Neither calculated nor measured, every value below is a machine-learned model's estimate of what the named method would find. Some random noise has been added.

We report the estimated r2SCAN work of adhesion (energy per area to part the interface into relaxed surfaces, leaving the impurity where the energy is lower) for a layer of Ag(001) on a substrate of Ti2N(101) (anti-rutile structure) with 8.2 atoms/nm² of C sandwiched between them (remark: not checked against measurements) as 1.10 J/m2.
Using estimated r2SCAN, we find that the film-substrate work of separation (including relaxation, with the impurity remaining on the surface where it is more stable) for an interface holding 10.0 Cl atoms per square nanometre between Ni(111) and Hf-ended orthorhombic perovskite-type SrHfO3(010) (remark: not checked against measurements) is 0.2 J/m².
The entry for an interface holding F at an areal density of 14.0 nm^-2 between Ir(111) and In2O3(0001) (corundum structure) (remark: this method failed a lab check: a work of adhesion's change between two substrates) records the estimated r2SCAN+rVV10 relaxed separation energy per unit area as 1.38 J/m2.
Estimated work of separation (relaxed, with the impurity staying on whichever surface gives the lower energy) for the Cu(001)/WC-ended W2C(110) (ζ-Fe2N structure) interface with a sheet density of 1.1e15 Cl atoms per cm² (remark: not checked against measurements) (estimated r2SCAN): 1.1 J/m².
Here the film-substrate work of separation (including relaxation, with the impurity remaining on the surface where it is more stable) for an interface holding Mg at a coverage of 3/4 ML between Pd(111) and Zr-ended aluminium diboride-type ZrB2(0001) (remark: not checked against measurements) is given by estimated r2SCAN as 2.7 J/m2.
The short answer is that the estimated r2SCAN impurity-modified work of separation for the Ag(001)/C40-type TaSi2(11-21) stack with H at 11.3 atoms per nm² between the layers (remark: not checked against measurements) is about 1.20 J/m².
Within estimated r2SCAN, the relaxed work of separation for the CuPd(110)/SiO2(111) (α-cristobalite structure) interface with Si at an areal density of 1.9 nm^-2 (remark: not checked against measurements) comes to about 0.58 J/m2.
Using estimated r2SCAN, we find that the relaxed work of separation for the interface between Ir(111) and Na2O(111) (antifluorite structure) containing Cl impurities at 3.8e14 cm⁻² (remark: not checked against measurements) is 0.40 J/m².
Question: For Sn(100) in contact with SiC(11-20) (4H structure) across an interface containing S at 1.00 monolayer coverage (remark: this method failed its lab check), what is the film-substrate work of separation (including relaxation, with the impurity remaining on the surface where it is more stable) in estimated r2SCAN+rVV10? Answer: 1.0 J/m².
Estimated film-substrate work of separation (including relaxation, with the impurity remaining on the surface where it is more stable) for the Ru(0001)/B-ended ZrB2(0001) (aluminium diboride structure) junction incorporating O at a coverage of 3/4 ML (remark: this method has passed no lab check, and failed one on pairs that react) (estimated r2SCAN+rVV10): 1.50 J/m².
With exchange and correlation described by estimated r2SCAN+rVV10, the relaxed separation work (lower of the values for leaving the impurity on the film or on the substrate) for Cu(001) in contact with TaB(111) (CrB structure) across an interface containing an amount of C equivalent to 3/4 ML (remark: this method has passed no lab check, and failed one on pairs that react) is 2.05 J/m².
The separation energy per unit area (after relaxation, impurity kept on the side that minimizes the energy) that estimated r2SCAN assigns to an interface holding 1/4 ML of O between Fe(110) and monoclinic tungsten trioxide-type WO3(001) (remark: not checked against measurements) is 0.9 J/m².
Estimated r2SCAN+rVV10 work of separation for Cd(0001) on FeSi-type RhSi(001) with 7.3 atoms of S per square nanometre trapped beneath the film (remark: this method has passed no lab check, and failed one on pairs that react): 0.9 J/m2.
Based on estimated r2SCAN, the film-substrate work of separation (including relaxation, with the impurity remaining on the surface where it is more stable) for Sn(100) on rock salt-type KCl(001) with 0.50 ML of F between them (remark: not checked against measurements) is estimated at 0.12 J/m2.
Evaluating the relaxed film-substrate work of separation for CuAl2-type Ni2B(112) coated with NiAl(110), with 7.1e14 Cl atoms per square centimetre at the boundary (remark: this method has passed no lab check, and failed one on pairs that react) with estimated r2SCAN+rVV10 gives 0.97 J/m2.
In the estimated r2SCAN+rVV10 description of the Au(111)/BeO(11-20) (wurtzite structure) stack with C at a coverage of 0.93 ML between the layers (remark: this method failed a lab check: a work of adhesion's change between two substrates), the separation energy per unit area (after relaxation, impurity kept on the side that minimizes the energy) is 0.5 J/m².
With exchange and correlation described by estimated r2SCAN, the relaxed adhesion energy (work per area to split the interface, minimized over which surface keeps the impurity) for the interface between Au(111) and SrMoO4(001) (scheelite structure) containing 9.5e14 atoms/cm² of F (remark: not checked against measurements) is about 0.7 J/m².
Applied to an overlayer of Cr(110) on rock salt-type MgO(110) with 1/3 ML of Cl at the buried interface (remark: this method failed a lab check: a work of adhesion's change between two substrates), estimated r2SCAN+rVV10 gives the work of separation (relaxed, with the impurity staying on whichever surface gives the lower energy) as about 0.8 J/m2.
